crystal; method; remark; density [g/cm³]
amorphous Al0.75Ba0.21Sc0.04O0.626N0.512; ML-r²SCAN+rVV10; a learned potential made the glass; 3.83